Estimates, from a fitted model

For each compound: ML-estimated melting temperature [K]; ML-estimated volume modulus [GPa]
cadmium tin molybdenum oxide (CdSnMoO6) 1400, 127
MgAs 1300, 54